Surrogate-model predictions

Compound & Space group & System & Theory & Remark & Result \\
\hline
theta-Al2O3 & - & tungsten at an aluminum site beside tin in place of one aluminum atom & ML-HSE06 & - & binding energy (positive if they attract) (Sn_Al(+1) + W_Al(+3) → Sn_Al–W_Al(+4)) -1.54 eV \\
silicon & - & Ge on Si's site next to interstitial Ni & surrogate HSE06 & - & binding energy of the complex formed via Ge_Si(0) + Ni_i(0) → Ge_Si–Ni_i(0) -0.07 eV \\
monoclinic HfO2 & - & complex of P on the Hf sublattice and one Li atom in an interstitial position at nearest-neighbour separation & ML-estimated HSE06 & - & association energy for P_Hf(+1) + Li_i(+1) → P_Hf–Li_i(+2) 0.53 eV \\
2H-WSe2 & P63/mmc & C_Se-Se_W complex & estimated HSE06 & - & equilibrium binding energy at the conduction band's bottom -0.25 eV \\
TiO2 & P42/mnm & interstitial Cl diffusion, rutile, charge +3 & estimated r2SCAN & - & migration energy 1.22 eV \\
Hf0.5Zr0.5O2 in hafnia's polar orthorhombic form, with Hf and Zr in alternate (001) planes & - & one B atom in place of a host Hf atom next to an extra Fe atom between lattice sites & estimated HSE06 & shallow levels aren't counted & E(+3/+2) − E_VBM 1.16 eV \\
3C-SiC & - & Bi_C bound to a nearest-neighbour C vacancy, q = 0 & ML-HSE06 & - & long-range migration barrier 5.82 eV \\
SnO2 & P42/mnm & interstitial K diffusion, rutile, charge +1 & estimated r2SCAN & - & migration enthalpy 0.29 eV \\
monoclinic ZrO2 & P21/c & nearest-neighbour configuration of the Ba_Zr substitutional defect and the Sr-on-Zr substitution & ML-HSE06 & shallow levels aren't counted & transition level for 0/-2 relative to the VBM 1.59 eV \\
β-Si3N4 & - & Mn replacing a Si atom next to Ta in place of one Si atom & estimated HSE06 & - & defect-pair binding energy for Mn_Si(0) + Ta_Si(+1) → Mn_Si–Ta_Si(+1) 0.36 eV \\
diamond-cubic Ge & Fd-3m & Sb-on-Ge substitution in the first coordination shell of interstitial Cu & ML-estimated HSE06 & - & neutral complex dissociation energy -0.11 eV \\
quartz (SiO2) & P3221 & single F interstitial as a nearest neighbour of an extra Cr atom between lattice sites & estimated HSE06 & shallow levels aren't counted & E(0/-1) − E_VBM 5.94 eV \\
B4 ZnO & - & S substituting for O with the Sn-on-Zn substitution as its nearest neighbour & estimated HSE06 & shallow levels aren't counted & position of the +1/0 level above the VBM 2.46 eV \\
zinc-blende InP & F-43m & Si on the P site beside Mg on the In site & estimated HSE06 & - & binding energy of the pair in charge state +2 0.2 eV \\
wurtzite AlN & P63mc & Ag_Al-Co_i complex & ML-predicted HSE06 & - & neutral-state association energy 5.68 eV \\
wurtzite GaN & - & extra, interstitial Mn atom beside B on the Ga site & ML-estimated HSE06 & - & fixed-charge binding energy (q = +3) 1.45 eV \\